Estimated by a model fitted to DFT

At the surrogate r2SCAN+rVV10 level, Nb3Si2 (100) (P4/mbm) on YIr2 (100) (Fd-3m) shows a work of interfacial separation of 4.3 J/m2.
At the surrogate r2SCAN+rVV10 level, P63/mmc Cd(0001) on P63mc AlN(11-20) (remark: this method failed a lab check: work of separation) shows a work of interfacial separation of 0.8 J/m2.
According to surrogate r2SCAN+rVV10, zirconium oxysulfide (110) (P213) on Si3Ge (112) (P-4m2) [diamond structure (110)] has a work of interfacial separation of 1.6 J/m2.
According to surrogate r2SCAN+rVV10, ZrIr3 (100) (Pm-3m) on zinc sulfide (100) (F-43m) (remark: this method failed a lab check: work of separation) has a work of interfacial separation of 2.9 J/m2.
According to surrogate r2SCAN+rVV10, Ibam V6Si5(011) on R-3m NaInS2(10-14) (remark: this method failed a lab check: work of separation) has a work of interfacial separation of 1.3 J/m2.
At the surrogate r2SCAN+rVV10 level, Cu2CdGeTe4 (110) (I-42m) on Y3TaO7 (100) (C2221) shows a work of interfacial separation of 0.6 J/m2.
At the surrogate r2SCAN+rVV10 level, silver aluminum telluride (101) (I-42d) on silver iodide (110) (F-43m) shows a work of interfacial separation of 0.3 J/m2.
According to surrogate r2SCAN+rVV10, SiC2N4 (100) (Pn-3m) on zinc tungstate (010) (P2/c) has a work of interfacial separation of 0.8 J/m2.